Estimates from a network trained on simulations for materials that may not exist (not calculations)

crystal, symmetry, method, linear-in-k valence-band spin-splitting parameter [eV Å]
In4Se3 (tetraindium triselenide), P-1, ML-r2SCAN with spin–orbit coupling, 0.0000